Machine-learning estimates, not calculations

{"compound": "Hf0.5Zr0.5O2 in hafnia's polar orthorhombic form, with Hf and Zr in alternate (001) planes", "system": "Ga replacing a Hf atom beside a Ca_Hf substitution", "method": "ML-HSE06", "binding energy (positive if they attract) (Ca_Hf(0) + Ga_Hf(0) → Ca_Hf–Ga_Hf(0)) [eV]": 0.98}
{"compound": "ferroelectric orthorhombic HfO2", "system": "vacancy of Hf next to a vacancy of Hf", "method": "ML-predicted HSE06", "binding energy of the -1 complex [eV]": 1.49}
{"compound": "corundum (Al2O3)", "system": "Cl on O's site next to S on O's site", "method": "ML-HSE06", "binding energy (positive if they attract) (Cl_O(+1) + S_O(+4) → Cl_O–S_O(+5)) [eV]": -0.69}
{"compound": "HfSiO4", "space_group": "I41/amd", "system": "Sr on Hf's site next to interstitial Be", "method": "ML-estimated HSE06", "neutral-state association energy [eV]": 9.91}
{"compound": "silicon", "system": "extra, interstitial copper atom next to an extra, interstitial hydrogen atom", "method": "ML-HSE06", "complex binding energy with E_F at the valence band's top [eV]": -0.21}
{"compound": "β-Ga2O3", "space_group": "C2/m", "system": "I_O-Nb_Ga pair", "method": "ML-HSE06", "complex binding energy, I_O(+1) + Nb_Ga(+1) → I_O–Nb_Ga(+2) [eV]": -0.42}
{"compound": "low quartz (SiO2)", "system": "Nb in place of one Si atom paired with P in place of one Si atom", "method": "surrogate HSE06", "charge-neutral pair binding energy [eV]": 2.23}
{"compound": "bixbyite Sc2O3", "system": "Ag atom occupying a Sc site next to Li substituting for Sc", "method": "surrogate HSE06", "binding energy, neutral complex from neutral partners [eV]": 1.14}